# ML estimates for possibly hypothetical materials

We ran ML-r2SCAN+rVV10 on bilayer AuPo (remark: this method failed a lab check) and found that its work of separation is 0.464 J/m2.

We ran ML-r2SCAN+rVV10 on the InSiS3 bilayer (remark: this method failed a lab check) and found that its work of separation is 0.242 J/m2.

When bilayer MnCoTe4 is calculated with ML-r2SCAN+rVV10 (remark: this method failed a lab check), the work of separation is 0.512 J/m2.

When the LiSe2I bilayer is calculated with ML-r2SCAN+rVV10 (remark: this method failed a lab check), the work of separation is 0.265 J/m2.

We ran ML-r2SCAN+rVV10 on the Ge2Se5 bilayer (remark: this method failed a lab check) and found that its work of separation is 0.267 J/m2.

When the TiZrSe4 bilayer is calculated with ML-r2SCAN+rVV10 (remark: this method failed a lab check), the work of separation is 0.308 J/m2.

When the CsHg2H3O3 bilayer is calculated with ML-r2SCAN+rVV10 (remark: this method failed a lab check), the work of separation is 0.439 J/m2.

When the NiC4N2H8O4 bilayer is calculated with ML-r2SCAN+rVV10 (remark: this method failed a lab check), the work of separation is 0.549 J/m2.

We ran ML-r2SCAN+rVV10 on the GeS bilayer (remark: this method failed a lab check) and found that its work of separation is 0.461 J/m2.

When bilayer AlO(OH) is calculated with ML-r2SCAN+rVV10 (remark: this method failed a lab check), the work of separation is 0.931 J/m2.

When the CaI2 bilayer is calculated with ML-r2SCAN+rVV10 (remark: this method failed a lab check), the work of separation is 0.163 J/m2.

We ran ML-r2SCAN+rVV10 on the FeSiO3 bilayer (remark: this method failed a lab check) and found that its work of separation is 0.336 J/m2.

We ran ML-r2SCAN+rVV10 on bilayer Bi2Te2S (remark: this method failed a lab check) and found that its work of separation is 0.289 J/m2.

When the VO(OH)2 bilayer is calculated with ML-r2SCAN+rVV10 (remark: this method failed a lab check), the work of separation is 0.933 J/m2.

When the VAgP2S6 bilayer is calculated with ML-r2SCAN+rVV10 (remark: this method failed a lab check), the work of separation is 0.249 J/m2.

When the CdPSe3 bilayer is calculated with ML-r2SCAN+rVV10 (remark: this method failed a lab check), the work of separation is 0.249 J/m2.

When the GeNiS4 bilayer is calculated with ML-r2SCAN+rVV10 (remark: this method failed a lab check), the work of separation is 0.313 J/m2.

We ran ML-r2SCAN+rVV10 on the PbP2Se6 bilayer (remark: this method failed a lab check) and found that its work of separation is 0.247 J/m2.

When the NbOsS4 bilayer is calculated with ML-r2SCAN+rVV10 (remark: this method failed a lab check), the work of separation is 0.370 J/m2.

When the Pd3Pb2S2 bilayer is calculated with ML-r2SCAN+rVV10 (remark: this method failed a lab check), the work of separation is 0.521 J/m2.

When the HfTe2 bilayer is calculated with ML-r2SCAN+rVV10 (remark: this method failed a lab check), the work of separation is 0.310 J/m2.

We ran ML-r2SCAN+rVV10 on the ThSe2 bilayer (remark: this method failed a lab check) and found that its work of separation is 0.309 J/m2.

When the Ga2SeTe bilayer is calculated with ML-r2SCAN+rVV10 (remark: this method failed a lab check), the work of separation is 0.242 J/m2.

We ran ML-r2SCAN+rVV10 on the CuTe2Br bilayer (remark: this method failed a lab check) and found that its work of separation is 0.314 J/m2.

We ran ML-r2SCAN+rVV10 on the Nb2NiTe6 bilayer (remark: this method failed a lab check) and found that its work of separation is 0.356 J/m2.

When the STeO3(H2O) bilayer is calculated with ML-r2SCAN+rVV10 (remark: this method failed a lab check), the work of separation is 0.357 J/m2.

When the SeH bilayer is calculated with ML-r2SCAN+rVV10 (remark: this method failed a lab check), the work of separation is 0.274 J/m2.

We ran ML-r2SCAN+rVV10 on the ScSe3 bilayer (remark: this method failed a lab check) and found that its work of separation is 0.380 J/m2.

We ran ML-r2SCAN+rVV10 on the AuSe3 bilayer (remark: this method failed a lab check) and found that its work of separation is 0.370 J/m2.

We ran ML-r2SCAN+rVV10 on the HfTiTe4 bilayer (remark: this method failed a lab check) and found that its work of separation is 0.338 J/m2.

When bilayer SnSb2Te4 is calculated with ML-r2SCAN+rVV10 (remark: this method failed a lab check), the work of separation is 0.326 J/m2.

We ran ML-r2SCAN+rVV10 on bilayer TiNbTe4 (remark: this method failed a lab check) and found that its work of separation is 0.371 J/m2.